Compound, Space group, Method, Result
Ca2Rh4ZnGe3, P-4m2, ML-DFT (r2SCAN), localised surface plasmon Q factor (−ε1/ε2) for 633 nm light 0.32
Na3Ca(CO3)(PO4), P21, ML-hybrid DFT (HSE06), optical birefringence 0.044
tin diselenide (0001) [P-3m1] deposited on NbBO4(110) [I4_1/amd], -, ML-r²SCAN+rVV10, dipole potential step across the interface -0.11 eV
trigonal calcium chromite, P-3, ML-r²SCAN+U shifted to the HSE06 gap, refractive index at a wavelength of 589 nm 2.04
Gd3Sc4BC4S4, Cmcm, ML-DFT (r2SCAN), predicted Eg^dir 0.34 eV
tetragonal Hf2As, I4/mmm, ML-DFT (r2SCAN), phonon free energy at 1000 K -437 meV atom⁻¹
Y3AuC, Pbcm, ML-DFT (r2SCAN), density of states at the Fermi level 0.67 per eV per atom
monoclinic Cs2Pd2US4, C2/m, ML-DFT (r2SCAN), density of states at the Fermi level 0.309 per eV per atom